Machine-learning estimates, not calculations

crystal; space group; case; method; migration barrier [eV]
ZrO2; P21/c; Mo migration by the interstitial mechanism, monoclinic, charge +3; ML-estimated DFT (r2SCAN); 2.42
C54 TiSi₂; Fddd; silicon-vacancy-assisted migration of silicon-site nickel; ML-estimated DFT (r2SCAN); 1.23
bulk 2H-MoS₂; P6₃/mmc; Clᵢ diffusion, q=+1; estimated DFT (r2SCAN); 0.7
wurtzite BeO; P6₃mc; Seᵢ diffusion, q=+2; estimated DFT (r2SCAN); 2.15
zinc-blende ZnTe; F4̄3m; Wᵢ diffusion, q=+1; ML-estimated DFT (r2SCAN); 1.09
hexagonal La₂O₃; P3̄m1; lanthanum-vacancy-assisted migration of lanthanum-site copper, q=-4; surrogate DFT (r2SCAN); 1.58
β-Ga₂O₃; C2/m; Ptᵢ diffusion, q=+1; surrogate DFT (r2SCAN); 0.62
θ-Al₂O₃; C2/m; Coᵢ diffusion, q=+2; ML-predicted hybrid DFT (HSE06); 0.48
fcc Ir; Fm3̄m; iridium-vacancy-assisted migration of iridium-site bromine; ML-DFT (r2SCAN); 1.9
rhombohedral LaAlO₃; R3̄c; Mnᵢ diffusion, q=0; ML-predicted DFT (r2SCAN); 1.46
zinc-blende CdTe; F4̄3m; Wᵢ diffusion, q=0; ML-predicted DFT (r2SCAN); 0.92
wurtzite AlN; P6₃mc; Mnᵢ diffusion, q=+2; surrogate DFT (r2SCAN); 1.89